Machine-learning estimates, not calculations

{"compound": "zinc-blende GaSb", "space_group": "F-43m", "system": "Li on Ga's site next to interstitial Mn", "method": "ML-predicted HSE06", "binding energy (> 0 is attractive) for (Li_Ga-Mn_i) (q = 0) from Li_Ga (q = -2) + Mn_i (q = +2) [eV]": 1.27}
{"compound": "alpha-Al2O3", "system": "interstitial Na atom next to a Mg atom occupying an Al lattice site", "method": "ML-predicted HSE06", "remark": "shallow levels aren't counted", "(2+/1+) defect level above the top of the valence band [eV]": 0.01}
{"compound": "wurtzite ZnO", "system": "missing O atom next to a Ta atom occupying a Zn lattice site", "method": "estimated HSE06", "binding energy (> 0 is attractive) for Fermi level at the conduction band minimum [eV]": 0.17}
{"compound": "monoclinic HfO2", "system": "Te atom occupying an O lattice site next to a Ca atom occupying a Hf lattice site", "method": "surrogate HSE06", "remark": "shallow levels aren't counted", "(2+/0) defect level above the top of the valence band [eV]": 1.86}
{"compound": "CuAu-type In0.5Ga0.5As", "system": "interstitial Cl atom next to an interstitial C atom, an ordered alloy", "method": "ML-estimated HSE06", "binding energy (> 0 is attractive) for neutral defects [eV]": 1.09}
{"compound": "tetragonal ZrO2", "space_group": "P42/nmc", "system": "diffusion of interstitial C, neutral", "method": "estimated r2SCAN", "migration barrier [eV]": 1.75}
{"compound": "zincblende SiC", "system": "interstitial F atom next to an Al atom occupying a C lattice site", "method": "surrogate HSE06", "binding energy (> 0 is attractive) for Fermi level at the valence band maximum [eV]": 1.4}
{"compound": "zincblende GaAs", "system": "interstitial Ni atom next to a W atom occupying a Ga lattice site", "method": "surrogate HSE06", "remark": "shallow levels aren't counted", "(2+/1+) defect level below the bottom of the conduction band [eV]": 1.02}